tetragonal RbNiVS4 (#140)
functional: ML-HSE06
predicted electronic band gap: 2.03 eV